According to ML-DFT (r2SCAN), Zr2Sc4BeCoN2 in Cm, #8 has an absorptive part ε_2 of the interband dielectric function averaged from 800 to 2500 nm of 30.5.

At the ML-r²SCAN+rVV10 shifted to the HSE06 gap level, Pb20H13ClS3 in P-1, #2 shows an estimated onset energy in excess of the band gap E_g of 0.346 eV.

According to ML-DFT (r2SCAN), NbMn3Ga2 intermetallic in P4/mmm, #123 has a reflectance at the dip of 48.0 %.

According to ML-r²SCAN+rVV10, CsSmMnTe3 (cesium samarium manganese telluride) in P1, #1 (at 300 K) has a percentage of lattice thermal conductivity from wave-like tunnelling of 8.4.

According to ML-r²SCAN+rVV10 and r²SCAN, MgIn2SeS2O in P-1, #2 has an average ħω_LO of 37.3 meV.

At the ML-hybrid DFT (HSE06) level, Ba2PbS3 in P4/nmm shows a refractive index n of 2.47.

According to ML-DFT (r2SCAN), Ag6SrZn in R-3 has an RMS Fermi velocity of 8.0 ×10⁵ m/s.

According to ML-DFT (r2SCAN), Ag4Rh5Cu intermetallic in Pmma, #51 has an interband part of Im ε(ω) at a photon energy of 1.25 eV of 40.6.

At the ML-r²SCAN+rVV10 with HSE06 band edges level, the R-3m CuRhO2(01-12)/P4/nmm TmOI(001) heterojunction, coincidence cell 2 (remark: 4f levels left out) shows a conduction band discontinuity ΔE_c (positive if higher in CuRhO2) of -0.65 eV.

According to ML-DFT (r2SCAN), CuPdZn2 intermetallic in I4/mmm, #139 has a fraction of daylight transmitted by a 10-nm-thick film of 52.1 %.

According to ML-r²SCAN+rVV10, RbSnClF2 in Cm, #8 has an energy of formation including the spin-orbit interaction of -2.40 eV/atom.

According to ML-r²SCAN+rVV10, Sr4Ag3P3S6 in Pbcn, #60 has a phonon free energy at 1000 K of -403 meV atom⁻¹.

According to ML-DFT (r2SCAN), Y8Ga2CrSi9O36 in P1, #1 has a crystallographic density D_x of 4.18 g/cm3.

According to ML-DD-RSH-CAM, Va_Se in Ga2HgPt2Se3S2 in C2221, #20 (remark: further charges may be stable) has an acceptor level (-/0) below E_c of 0.38 eV.

At the ML-r²SCAN with HSE06 band edges level, Yb3Si5/GaN(0001) (remark: this method failed a lab check) shows a hole barrier height of 2.50 eV.

At the ML-r²SCAN shifted to the HSE06 gap level, Tl2HfF6 (thallium hafnium fluoride) in P-3m1, #164 shows a long-wavelength index of refraction of 1.72.